Surrogate-model predictions for possibly hypothetical materials.

When a Ge-on-Ba antisite defect in Ba₂Ge₂Bi [No. 14] is calculated with ML-hybrid DFT (HSE06) (remark: further charges may be stable), the (-1/0) acceptor level above the valence band is 0.52 eV.

We ran ML-hybrid DFT (HSE06) on a F-on-O substitution in Ge₃O₄ [No. 135] (remark: further charges may be stable) and found that its (-1/0) acceptor level above the valence band is 2.41 eV.

When Y on As's site in GaAsO4 [Pnma] is calculated with ML-hybrid DFT (HSE06) (remark: further charges may be stable), the (-1/0) acceptor level above the valence band is 1.92 eV.

When Re vacancy in Re2O4Cl5 [P-1] is calculated with ML-r²SCAN+rVV10 with HSE06 band edges (remark: further charges may be stable), the (-1/0) acceptor level above the valence band is 1.38 eV.

When a C-on-Se substitution in lanthanum copper oxyselenide [No. 129] is calculated with ML-r²SCAN with HSE06 band edges (remark: further charges may be stable), the (-1/0) acceptor level above the valence band is 1.28 eV.

When N on P's site in NaBeP [P4/nmm] is calculated with ML-r²SCAN with HSE06 band edges (remark: further charges may be stable), the (-1/0) acceptor level above the valence band is 2.20 eV.

When a Li-on-Be substitution in chalcopyrite BeGeAs₂ is calculated with ML-hybrid DFT (HSE06) (remark: further charges may be stable), the (-1/0) acceptor level above the valence band is 0.03 eV.

When N on O's site in MgO [P42/mnm] is calculated with ML-hybrid DFT (HSE06) (remark: further charges may be stable), the (-1/0) acceptor level above the valence band is 2.88 eV.

When a Li-on-Zn substitution in BeZnSi₂P₄ [No. 82] is calculated with ML-hybrid DFT (HSE06) (remark: further charges may be stable), the (-1/0) acceptor level above the valence band is 0.05 eV.

When Ni on Mo's site in ZnMoO4 [I41/a] is calculated with ML-DD-RSH-CAM (remark: further charges may be stable), the (-1/0) acceptor level above the valence band is 2.14 eV.

We ran ML-DD-RSH-CAM on a H interstitial in calcium ethanedioate [No. 53] (remark: further charges may be stable) and found that its (-1/0) acceptor level above the valence band is 6.52 eV.

We ran ML-r²SCAN with HSE06 band edges on a vacancy on the O sublattice in Bi₃Te₂AsI₄O₉ [No. 4] (remark: further charges may be stable) and found that its (-1/0) acceptor level above the valence band is 2.05 eV.